Machine-learning estimates for known or invented materials (not first-principles results)

crystal & symmetry & case & method & remark & result \\
\hline
Ca$_{0.5}$Pb$_{0.5}$Zr$_{0.25}$Hf$_{0.75}$O$_3$/La$_{0.5}$Bi$_{0.5}$Sc$_{0.5}$Lu$_{0.5}$O$_3$ heterostructure (substrate: LaScO$_3$(001)) & - & - & an ML model of a dielectric-dependent hybrid+SOC & this method failed a lab check & band offset VBM(first layer) − VBM(second layer) 0.18 eV \\
K4IrRhO6 & Immm & (100) surface & ML-RPBE & - & ΔE$_{ads}$(CH$_3$) at the RPBE level 0.79 eV \\
amorphous 30.7B$_2$O$_3$·52.3SiO$_2$·17CaO & - & - & ML-r2SCAN+rVV10 & a learned potential made the glass & per-atom formation energy -2.83 eV per atom \\
(0001) N$_2$Sc$_3$ surface & No. 166 & - & ML-r2SCAN & - & E$_{ads}$(S) from r2SCAN -3.84 eV \\
CuLa$_2$Zn$_7$ & No. 115 & - & ML-r2SCAN & - & formation energy per atom -0.32 eV per atom \\
Sc4HfZn5 & P4/mmm & (110) surface & ML-RPBE & - & RPBE adsorption energy of N -2.16 eV \\
interface between a-Ga$_{0.7}$Sn$_{0.3}$O$_{1.65}$ and 4H-SiC & - & - & ML-r2SCAN with hybrid band edges & a learned potential made the glass; this method failed a lab check & band offset CBM(insulator) − CBM(semiconductor) -1.60 eV \\
AgCl$_{16}$K$_7$Rb$_8$ & No. 57 & - & ML-HSE06 & - & estimated VBM–CBM gap 5.17 eV \\
Al$_5$Au$_3$N$_8$Zr$_7$ & No. 1 & - & ML-r2SCAN & - & bulk resistivity at room temperature 42.9 μΩ cm \\
GaSb/In$_x$Al$_{1-x}$As (x = 0.4375) heterostructure (substrate: GaSb(001)) & - & - & ML-HSE06+SOC & this method failed a lab check & band offset CBM(second layer) − CBM(first layer) -0.24 eV \\
O$_8$Sb$_2$Zn$_3$ & No. 64 & - & ML-r2SCAN & - & estimated VBM–CBM gap 1.46 eV \\
LiMg$_7$O$_{32}$PV$_{15}$ & No. 1 & - & ML-r2SCAN+U and HSE06 & - & optical permittivity ε$_{opt}$ 4.57 \\
Be2NiAl2GeO8 & Pmc21 & - & ML-r2SCAN+U & - & estimated VBM–CBM gap 4.01 eV \\
Br$_3$IK$_4$ & No. 65 & - & ML-r2SCAN+rVV10 & - & electron effective mass m* 0.38 mₑ \\
amorphous Hf60La22Si18 oxynitride with 19% N & - & - & ML-r2SCAN with HSE06's shift & a learned potential made the glass; this method failed a lab check & estimated band gap energy by the Tauc method 4.19 eV \\
BaGe$_4$In$_2$Ir$_4$ & No. 121 & 300 K & ML-r2SCAN & - & κ$_L$ (isotopically pure) 4.5 W m-1 K-1 \\